Machine-learning estimates, not calculations

We ran ML-predicted r²SCAN+rVV10 on NiSi<sub>2</sub>(110) (Fm-3m) on top of BaS(100) (Fm-3m) (remark: this method failed a lab check: work of separation) and found that its interface separation energy is 0.6 J/m2.
We ran ML-predicted r²SCAN+rVV10 on CuZn(110) on NbB(111) (CrB structure) (remark: this method has passed no lab check, and failed one on pairs that react) and found that its work of interfacial separation per unit area is 3.29 J/m2.